Estimated by a model fitted to DFT

At the estimated r2SCAN+rVV10 level, P63/mmc Pt2B(0001) on Pm-3m ScAl3(111) shows a work of interfacial separation of 4.23 J/m^2.
At the estimated r2SCAN+rVV10 level, P4/nmm ZrS(001) on Ibam SiS2(010) (remark: this method failed a lab check: work of separation) shows a work of interfacial separation of 0.34 J/m^2.
At the estimated r2SCAN+rVV10 level, CdTe(100) deposited on PrOCl(001) shows a work of interfacial separation of 0.22 J/m^2.
According to estimated r2SCAN+rVV10, NbPd₃(112) deposited on ThTe(111) has a work of interfacial separation of 2.95 J/m^2.
According to estimated r2SCAN+rVV10, TiSi₂(111) (Fddd) deposited on Sr₂Nb₂O₇(010) (remark: this method failed a lab check: work of separation) has a work of interfacial separation of 0.84 J/m^2.
According to estimated r2SCAN+rVV10, Fm-3m LiI(100) on I4/mmm Na2HgO2(001) has a work of interfacial separation of 0.23 J/m^2.
According to estimated r2SCAN+rVV10, cubic TaN(100) deposited on ZrSi₂(010) has a work of interfacial separation of 2.92 J/m^2.
At the estimated r2SCAN+rVV10 level, Zr(10-11) deposited on NaErS₂(0001) (remark: this method failed a lab check: work of separation) shows a work of interfacial separation of 1.23 J/m^2.
At the estimated r2SCAN+rVV10 level, NdS(100) deposited on rhombohedral GeTe(11-20) (remark: this method failed a lab check: work of separation) shows a work of interfacial separation of 0.86 J/m^2.
According to estimated r2SCAN+rVV10, ZrH₂(112) deposited on tetragonal HfO₂(001) (remark: this method failed a lab check: work of separation) has a work of interfacial separation of 1.66 J/m^2.
According to estimated r2SCAN+rVV10, Pm-3m Ti3AlC(111) on Fm-3m Cu(111) has a work of interfacial separation of 3.76 J/m^2.
According to estimated r2SCAN+rVV10, Pd(111) deposited on Ti₂O(01-11) has a work of interfacial separation of 4.62 J/m^2.
According to estimated r2SCAN+rVV10, MnPd(110) deposited on CoGa(110) has a work of interfacial separation of 3.33 J/m^2.
According to estimated r2SCAN+rVV10, TiAl(110) deposited on NiSb₂(110) has a work of interfacial separation of 2.92 J/m^2.
According to estimated r2SCAN+rVV10, YNi₂(111) deposited on CaGa₄O₇(20-1) (remark: this method failed a lab check: work of separation) has a work of interfacial separation of 3.4 J/m^2.
At the estimated r2SCAN+rVV10 level, ZrGe₂(010) deposited on Ni₃Sn₄(20-1) shows a work of interfacial separation of 2.47 J/m^2.
At the estimated r2SCAN+rVV10 level, I4/mmm In(101) on I-42d CuInS2(101) (remark: this method failed a lab check: work of separation) shows a work of interfacial separation of 0.83 J/m^2.
At the estimated r2SCAN+rVV10 level, NiSb₂(010) deposited on CuInS₂(103) (remark: this method failed a lab check: work of separation) shows a work of interfacial separation of 0.97 J/m^2.
At the estimated r2SCAN+rVV10 level, Ta₃Al₂C(110) deposited on Cu₂O(110) (remark: this method failed a lab check: work of separation) shows a work of interfacial separation of 3.16 J/m^2.
According to estimated r2SCAN+rVV10, tetragonal MoO₂(100) deposited on PtGe(001) has a work of interfacial separation of 0.89 J/m^2.
According to estimated r2SCAN+rVV10, Cu₆Sn₅(100) deposited on Sr₂GeSe₄(010) (remark: this method failed a lab check: work of separation) has a work of interfacial separation of 0.82 J/m^2.
According to estimated r2SCAN+rVV10, LuNbO₄(110) deposited on MgBe₂N₂(0001) has a work of interfacial separation of 1 J/m^2.
According to estimated r2SCAN+rVV10, K₂Se(110) deposited on Ge₄As₂Te₇(0001) has a work of interfacial separation of 0.28 J/m^2.
At the estimated r2SCAN+rVV10 level, Pm-3m ScRh3(111) on P63/mmc Ti2GaC(0001) shows a work of interfacial separation of 5.02 J/m^2.